Machine-learning estimates, not calculations

* aluminium arsenide, Ru_i diffusion, q = +2: ML-estimated DFT-r2SCAN migration barrier 1.38 eV
* ordered zincblende In0.5Ga0.5As, He_i diffusion, q = +2: ML-estimated DFT-r2SCAN migration barrier 0.76 eV
* ordered crystalline indium gallium zinc oxide, Co_i diffusion, q = +3: estimated DFT-r2SCAN migration barrier 1.16 eV
* β-gallium sesquioxide, interstitial vanadium diffusion, q = +5: ML-predicted DFT-r2SCAN migration barrier 1.04 eV